Estimates from a network trained on simulations for materials that may not exist (not first-principles results).

Ga₃Ir/HfSiO₄ gate stack, with 2 interfacial O atoms per nm²
functional: ML-DFT-r2SCAN
remark: a learned potential made the glass; this method failed a lab check
EWF: 4.57 eV

Ac2Pt3 in Cmcm
functional: ML-DFT-r2SCAN
formation energy per atom: -1.17 eV/atom